Predictions of a model fitted to DFT:

Cu$_4$P$_2$S$_6$ (P$\bar{3}$m1, No. 164), S-site vacancy / ML-r2SCAN with HSE06 band edges (remark: further charges may be stable) / transition level above valence band (+1/0) 0.17 eV
Na2Ni2Mo3O12 (C2/c), F on O's site / ML-HSE06 (remark: further charges may be stable) / transition level above valence band (+1/0) 3.20 eV
Zn$_3$Mg$_2$S$_5$ (P4$_3$2$_1$2, No. 96), Al at the Zn position / ML-r2SCAN+rVV10 with HSE06 band edges (remark: further charges may be stable) / transition level above valence band (+1/0) 3.64 eV
Zn$_4$MgSe$_5$ (I$\bar{4}$m2, No. 119), Zn self-interstitial / ML-HSE06 (remark: further charges may be stable) / transition level above valence band (+1/0) 2.21 eV
V$_2$O$_9$Se$_2$ (P2$_1$/c, No. 14), Mo at the vanadium position / ML-HSE06 (remark: further charges may be stable) / transition level above valence band (+1/0) 2.29 eV
BeP$_2$ (C2/c, No. 15), Sb at the P position / ML-HSE06 (remark: further charges may be stable) / transition level above valence band (+1/0) 0.05 eV
ZrO$_2$ (Pbca, No. 61), Cl at the O position / ML-HSE06 (remark: further charges may be stable) / transition level above valence band (+1/0) 4.96 eV
Ca2InPN4 (Pmn21), Mn on Ca's site / ML-HSE06 (remark: further charges may be stable) / transition level above valence band (+1/0) 0.67 eV